Crystal & Space group & Functional & Hole mass [m_e] \\
\hline
tetragonal ordered SrMgGe$_{0.5}$Si$_{0.5}$ & P4mm & ML-DFT-r2SCAN & 0.34 \\
monoclinic Ag1 Ca1 Sc1 Te3 & P2$_1$/m & ML-r²SCAN+rVV10 & 0.45 \\
trigonal Al1 K1 O8 S2 & P$\bar{3}$m1 & ML-DFT-r2SCAN & 3.3 \\
triclinic C$_3$H$_9$ClN$_6$O & P$\bar{1}$ & ML-r²SCAN+rVV10 & 8.2 \\